Formula & Space group & System & Method & Remark & Result \\
\hline
In0.9375Ga0.0625As/In0.25Al0.75As0.4375Sb0.5625 on In0.5Al0.5As(001) & - & - & ML-HSE06 + SOC & this method failed a lab check & ΔE$_{v}$ (In$_{0.9375}$Ga$_{0.0625}$As relative to In$_{0.25}$Al$_{0.75}$As$_{0.4375}$Sb$_{0.5625}$) -0.13 eV \\
Ag$_{6}$Po$_{10}$S$_{33}$ & No. 2 & - & ML-r²SCAN & - & hole effective mass m$_{h}$* 1.30 m_0 \\
Mg-Zn-Al compound Mg$_{2}$ZnAl & No. 123 & - & ML-r²SCAN & - & Drude plasma energy ħΩ_p 8.99 eV \\
Sn(100)/Bi$_{2}$O$_{3}$($\bar{1}$01) (bismite type) stack & - & - & ML-r2SCAN+rVV10 with HSE06 band edges & - & n-type SBH 1.28 eV \\
Tl(0001) on MgSiN2(010) (β-NaFeO2 structure) & - & - & ML-r2SCAN+rVV10 with HSE06 band edges & - & n-type SBH 2.83 eV \\
Ag2SiSe3 & P21/c & C on Se's site & ML-DD-RSH-CAM & further charges may be stable & ε(0/-1) − E$_{v}$ 0.64 eV \\
W$_{5}$Si$_{3}$/3C-SiC(001) & - & - & ML-r2SCAN with HSE06 band edges & this method failed a lab check & n-type SBH 0.49 eV \\
CuSTeY & No. 14 & magnesium-on-copper substitution (MgCu) & ML-r2SCAN with HSE06 band edges & further charges may be stable & ε(+1/0) − E$_{v}$ 1.09 eV \\
Lu$_{2}$RuO$_{5}$ (lutetium ruthenium oxide) & No. 12 & - & ML-r²SCAN & - & hole effective mass m$_{h}$* 5.0 m_0 \\
SrLaGe$_{2}$ (strontium lanthanum germanide) & No. 26 & - & ML-r²SCAN & - & Drude plasma energy ħΩ_p 2.38 eV \\
glassy 61ZrO$_{2}$·22BaO·17HfO$_{2}$ & - & - & ML-r2SCAN+rVV10 & a learned potential made the glass & formation energy E$_{f}$ -3.62 eV/atom \\
potassium in gold at 900 K & - & - & ML-r²SCAN & - & grain boundary segregation free energy -0.90 eV \\
glassy 64SiO$_{2}$·25TiO$_{2}$·11MgO & - & - & ML-r2SCAN+rVV10 & a learned potential made the glass & Young modulus 72 GPa \\
HfNbO4 & Cm & - & ML-r2SCAN+U & - & bulk modulus 198 GPa \\
SrCu$_{2}$As$_{2}$ (strontium copper arsenide) & No. 12 & - & ML-r²SCAN & - & bulk modulus 71 GPa \\
K$_{3}$Ag$_{3}$Ta$_{2}$S$_{8}$ (potassium silver tantalum sulfide) & No. 5 & - & ML-r2SCAN and r2SCAN+rVV10 & - & static dielectric constant ε$_{0}$ 7.3 \\
In2S3 & I41/amd & H on S's site & ML-DD-RSH-CAM & further charges may be stable & ε(+1/0) − E$_{v}$ 2.32 eV \\
amorphous Sn57Zr30Ga13 oxide & - & - & ML-r²SCAN & a learned potential made the glass & static relative permittivity ε$_{r}$ 16.1 \\
P63/mmc Ti2GaC(0001) on C2/c SrAl4O7(100) & - & - & ML-r2SCAN+rVV10 with HSE06 band edges & this method failed a lab check & n-type SBH 0.69 eV \\
Ti9SnP2PdS11 & P4mm & - & ML-GGA-PBEsol & - & formation energy per atom -1.31 eV/atom \\
Ti$_{2}$CCl$_{2}$/MoTe$_{2}$ monolayer junction & - & - & ML-r2SCAN+rVV10 with HSE06 band edges & this method failed a lab check & n-type SBH 0.96 eV \\
BS & No. 164 & boron diffusing interstitially, ion charge: 2, path: the easiest & ML-r2SCAN+rVV10 on a learned potential's paths & - & E$_{m}$ 0.64 eV \\
Zr3Mn2Au & P4/mmm & - & ML-r²SCAN & - & Drude plasma energy ħΩ_p 4.16 eV \\
Ca$_{7}$Ge$_{2}$O$_{39}$Ta$_{12}$ & No. 123 & oxygen vacancy diffusion, ion charge: -2, path: the easiest & ML-r2SCAN on a learned potential's paths & - & E$_{m}$ 1.01 eV \\